# Neural-network predictions for known or invented materials (not simulated directly)

compound & symmetry & case & functional & remark & formation energy E_f of the defect with charge +1 for a Fermi level at the top of the valence band [eV] \\
\hline
La2SiO5 & C2/c & Zr on La's site, in the growth that favours it most & ML-r2SCAN with HSE06 band edges & further charges may be stable & -3.54 \\
MgCa11Sr4O16 & No. 139 & calcium monovacancy (V_Ca), in the growth that favours it most & ML-r2SCAN with HSE06 band edges & further charges may be stable & 3.28 \\
TiCaSeO6 & No. 149 & fluorine replacing oxygen (F_O), in the growth that favours it most & ML-r2SCAN with HSE06 band edges & further charges may be stable & -1.72 \\
Sc2O3 & Ia-3 & F on O's site, in the growth that favours it most & ML-r2SCAN with HSE06 band edges & further charges may be stable & -4.42 \\